Approximate values: calculated results with some random noise added.

Within the approximate r²SCAN approximation, the activation energy of diffusion for vacancy-mediated vanadium diffusion on the molybdenum sublattice in bcc molybdenum (Im-3m, #229) takes the value about 4.52 eV.
For reference, the approximate r²SCAN activation energy of diffusion for Mo migration by the vacancy mechanism in Rh (Fm-3m, fcc, on Rh's site, paired with a vacancy of Rh) is 4.09 eV.
In the case of vacancy-mediated gallium diffusion on the rhodium sublattice in fcc rhodium (Fm-3m, #225), the activation energy of diffusion from approximate r²SCAN is about 3.5 eV.
Turning to vacancy-mediated platinum diffusion on the cobalt sublattice in hcp cobalt (P63/mmc, #194), the approximate r²SCAN activation energy of diffusion amounts to about 2.5 eV.
Using approximate r²SCAN, we find that the activation energy of diffusion for vacancy-mediated rhenium diffusion on the copper sublattice in fcc copper (Fm-3m, #225) (remark: The lowest form has the vacancy as far from the guest as the definition allows, so they may repel, and be kept together only by the definition) is about 2.9 eV.
With the approximate r²SCAN functional, the activation energy of diffusion for vacancy-mediated copper diffusion on the nickel sublattice in fcc nickel (Fm-3m, #225) works out to 2.5 eV.
The table lists the approximate r²SCAN activation energy of diffusion for vacancy-mediated titanium diffusion on the silver sublattice in fcc silver (Fm-3m, #225) as about 1.66 eV.
The activation energy of diffusion obtained with approximate r²SCAN for vacancy-mediated zirconium diffusion on the nickel sublattice in fcc nickel (Fm-3m, #225) is 2.90 eV.
When Si migration by the vacancy mechanism in Au (Fm-3m, fcc, on Au's site, paired with a vacancy of Au) is treated with approximate r²SCAN, the activation energy of diffusion is about 0.32 eV.
